- tetragonal NbGa₃(001) on tetragonal CuBSe₂(110): ML-r2SCAN+rVV10 minimum distance across the interface d_min 2.2 angstrom
- monoclinic yttrium oxyorthogermanate (20-1) on orthorhombic Bi₂TeO₆(110): ML-r2SCAN+rVV10 minimum distance across the interface d_min 2.1 angstrom
- tetragonal Sr₂ZnN₂(001) on cubic zirconium carbide (100): ML-r2SCAN+rVV10 minimum distance across the interface d_min 2.3 angstrom
- P-4m2 AlGaAs2(100) [zincblende (110)] on P6/mmm HfB2(10-11): ML-r2SCAN+rVV10 minimum distance across the interface d_min 2.0 angstrom